Estimates for ideal, clean interfaces

film of Cmcm ScSi(010) on P-6m2 WC(11-20) by ML-estimated r2SCAN+rVV10 => work of separation W_sep 2.95 J/m2
film of P42/mnm CrO2(100) on Pm-3n Nb3Pt(110) by ML-estimated r2SCAN+rVV10 => work of separation W_sep 4.44 J/m2
film of P63/mmc Tm(0001) on Im-3m W(100) by ML-estimated r2SCAN+rVV10 => work of separation W_sep 3.91 J/m2
film of I4/m Ti5Te4(110) on Cmcm ZrGe2(001) by ML-estimated r2SCAN+rVV10 => work of separation W_sep 1.09 J/m2
Ba(110) on LaScO3(010) (orthorhombic perovskite structure) by ML-estimated r2SCAN+rVV10 (remark: this method failed a lab check: a work of adhesion's change between two substrates) => work of separation W_sep 1.27 J/m2
film of Imma BaAg2(011) on P4/nmm HfSiS(001) by ML-estimated r2SCAN+rVV10 => work of separation W_sep 0.81 J/m2
AgMg(110)/ZrSiO4(100) by ML-estimated r2SCAN+rVV10 (remark: this method failed a lab check: a work of adhesion's change between two substrates) => work of separation W_sep 0.86 J/m2
film of R3m GeTe(11-20) on Fm-3m Rb2TeCl6(100) by ML-estimated r2SCAN+rVV10 => work of separation W_sep 0.19 J/m2
film of R-3m BaSiF6(11-20) on Fm-3m Li2S(111) by ML-estimated r2SCAN+rVV10 => work of separation W_sep 0.39 J/m2
film of I4/mcm Mo5Ge3(101) on Im-3m Ta(110) by ML-estimated r2SCAN+rVV10 => work of separation W_sep 4.61 J/m2
R-3m Pt2Te3(0001) on P-3m1 SrZn2P2(0001) by ML-estimated r2SCAN+rVV10 (remark: this method failed a lab check: work of separation) => work of separation W_sep 0.74 J/m2
P-3m1 MgO2H2(0001) on R-3c GaF3(01-12) by ML-estimated r2SCAN+rVV10 => work of separation W_sep 0.44 J/m2